According to ML-r²SCAN, glassy (WO$_{3}$)$_{0.663}$(ZnO)$_{0.284}$(In$_{2}$O$_{3}$)$_{0.053}$ (remark: a learned potential made the glass) has an ε(0) of 11. According to ML-r2SCAN+rVV10, triclinic In$_{2}$LiPSeTe [P-1, #2] has a heat of formation of -0.7 eV atom⁻¹. According to ML-r²SCAN, rhombohedral lithium azide [R-3m, #166] has a static dielectric constant of 8. According to ML-r²SCAN, monoclinic AsKN$_{2}$O$_{7}$ [C2/c, #15] has an estimated bandgap energy of 3.7 eV. According to ML-r²SCAN, the (10-13) trigonal B$_{5}$Hf$_{3}$Hg$_{2}$ surface [P-3m1, #164] has a work function of 4.1 eV. According to ML-r²SCAN, tetragonal As$_{4}$Ca$_{2}$GaNi$_{3}$ [P-4m2, #115] has a shear elastic modulus of 36 GPa. According to ML-HSE06 + spin-orbit coupling, AlAs0.875P0.125/AlAs0.75Sb0.25 on GaAs(001) (remark: this method failed a lab check) has a band offset VBM(AlAs$_{0.875}$P$_{0.125}$) − VBM(AlAs$_{0.75}$Sb$_{0.25}$) of -0.6 eV. At the ML-HSE level, monoclinic Ga$_{2}$Ge$_{4}$Se$_{10}$SrTe$_{4}$ [C2, #5] shows an estimated bandgap energy of 1.8 eV. According to an ML model of a dielectric-dependent hybrid + spin-orbit coupling, the β-Al$_{1.25}$In$_{0.25}$Ga$_{0.5}$O$_{3}$–β-Al$_{1.25}$Ga$_{0.75}$O$_{3}$ heterointerface on a (−201) β-In$_{0.25}$Ga$_{1.75}$O$_{3}$ substrate (remark: this method failed a lab check) has a band offset CBM(β-Al$_{1.25}$Ga$_{0.75}$O$_{3}$) − CBM(β-Al$_{1.25}$In$_{0.25}$Ga$_{0.5}$O$_{3}$) of 0.2 eV. According to ML-r2SCAN and r2SCAN+rVV10, monoclinic I$_{6}$Li$_{3}$MnTl [C2/c, #15] has an ε$_{∞}$ of 4.3. At the ML-r2SCAN+rVV10 with HSE06 band edges level, P-62m CaAgAs(10-10) on P63/mmc MoTe2(0001) shows a band offset VBM(CaAgAs) − VBM(MoTe$_{2}$) of 1.2 eV. According to ML-r²SCAN, the $\mathrm{V_{Zn}}^{0}$ defect in tetragonal AuIn$_{5}$Zn [P4/mmm, #123] (Zn-rich) has a defect formation energy of -0.1 eV. At the ML-r²SCAN level, orthorhombic Ag$_{8}$Ca$_{6}$Pd$_{2}$Si$_{2}$Sr [Cmcm, #63] shows a Drude plasma frequency of 2.9 eV. At the ML model of a dielectric-dependent hybrid + spin-orbit coupling level, the SrZrO$_{3}$–SrHf$_{0.5}$Sn$_{0.5}$O$_{3}$ heterointerface on a (001) GdScO$_{3}$ substrate (remark: this method failed a lab check) shows a band offset CBM(SrHf$_{0.5}$Sn$_{0.5}$O$_{3}$) − CBM(SrZrO$_{3}$) of 0.8 eV. According to ML-GGA-PBEsol, V4O4N [R-3m] has an estimated bandgap energy of 0.0 eV. At the ML-r2SCAN+rVV10 level, glassy Hf$_{0.78}$Al$_{0.22}$O$_{0.89}$N$_{0.67}$ (remark: a learned potential made the glass) shows a formation energy per atom of -2.7 eV atom⁻¹. At the ML-r2SCAN+rVV10 level, tetragonal Al$_{2}$CdTe$_{4}$ [I-4, #82] (remark: without LO-TO splitting) shows a highest phonon wavenumber at q = 0 (without LO–TO splitting) of 330 cm-1. According to an ML model of a learned potential, glassy (SiO$_{2}$)$_{0.54}$(Ta$_{2}$O$_{5}$)$_{0.27}$(Al$_{2}$O$_{3}$)$_{0.19}$ has a density (d) of 4.2 g cm⁻³. At the ML-HSE level, tetragonal samarium orthophosphate [I4$_{1}$/amd, #141] shows an ε$_{∞}$ of 3.0. According to ML-r²SCAN, largely disordered AgAl in contact with a-HfSiO$_{4}$, with 2 O/nm² at the interface (remark: a learned potential made the glass; this method failed a lab check) has a gate electrode EWF of 4.0 eV. According to ML-r2SCAN with hybrid band edges, amorphous Al0.8Ti0.2O1.6 on 4H-SiC (remark: a learned potential made the glass; this method failed a lab check) has a conduction-band offset ΔE$_{c}$ (barrier for electrons) of 0.5 eV. At the ML-r²SCAN level, Cu3TaAgSe2N [Cm] shows a m$_{e}$* of 0.5 m0. According to ML-HSE06 + spin-orbit coupling, the InAs–In$_{0.1875}$Al$_{0.6875}$Ga$_{0.125}$As$_{0.125}$Sb$_{0.875}$ heterointerface on a (110) GaSb substrate (remark: this method failed a lab check) has a band offset CBM(In$_{0.1875}$Al$_{0.6875}$Ga$_{0.125}$As$_{0.125}$Sb$_{0.875}$) − CBM(InAs) of 1.4 eV. According to ML-r²SCAN, Ti in Co at 850 K has a ΔG$_{seg}$ at grain boundaries of -0.3 eV. According to an ML model of a learned potential, glassy (La$_{2}$O$_{3}$)$_{0.333}$(SiO$_{2}$)$_{0.347}$(SrO)$_{0.32}$ has a density (d) of 5.0 g cm⁻³. According to ML-r2SCAN with HSE06 band edges, the $\mathrm{V_{S}}$ defect in orthorhombic La$_{2}$S$_{9}$Sn$_{3}$ [Pnma, #62] (in the growth that favours it most) (remark: further charges may be stable) has an E$_{form}$ (E$_{F}$ at midgap) of 0.4 eV. According to ML-r2SCAN with HSE06 band edges, the $\mathrm{C_{As}}$ defect in rhombohedral AlAs$_{2}$Ga [R3m, #160] (in the growth that favours it most) (remark: further charges may be stable) has an E$_{form}$ (E$_{F}$ at midgap) of 1.1 eV. At the ML-r2SCAN+rVV10 level, triclinic C$_{20}$H$_{36}$N$_{4}$O$_{10}$ [P1, #1] shows an effective mass of a hole (m*$_{h}$) of 8 m0. According to ML-r2SCAN+rVV10, trigonal Cd$_{2}$O$_{9}$Ra$_{2}$Se$_{4}$Tl$_{2}$ [P-31c, #163] has a m$_{e}$* of 1.0 m0. At the ML-r²SCAN level, hexagonal AlGeIr$_{6}$PdTiZr$_{6}$ [P6$_{3}$mc, #186] shows a heat of formation of -1.0 eV atom⁻¹. At the ML-r2SCAN+rVV10 with HSE06 band edges level, Pd(001) on pseudobrookite-type Ta$_{3}$N$_{5}$(110) shows an n-type Schottky barrier height of 0.8 eV. According to ML-r2SCAN+rVV10 on a learned potential's paths, interstitial Te diffusion in tetragonal CdK$_{2}$SnTe$_{4}$ [I-4, #82] (path: the easiest) has a migration barrier of 0.4 eV.